- Ag5Mo3Se5 (C2/m): ML-PBEsol + SOC bulk resistivity at room temperature 100 uOhm cm